According to ML-r2SCAN meta-GGA, amorphous Sr62S38 oxide (remark: a learned potential made the glass) has a static relative permittivity of 10.0.
At the ML-r2SCAN meta-GGA level, a-(HfO₂)₀.₉₅₃(Nb₂O₅)₀.₀₄₇ (remark: a learned potential made the glass) shows a static relative permittivity of 19.8.
According to ML-r2SCAN meta-GGA, a-Si₅₁H₄₉ (at.%, density 2.362 g/cm³) (remark: a learned potential made the glass) has a static relative permittivity of 13.2.
According to ML-r2SCAN meta-GGA, a-Ga₀.₉₂Zr₀.₀₈O₀.₇₅₄N₀.₅₂₄ (remark: a learned potential made the glass) has a static relative permittivity of 13.7.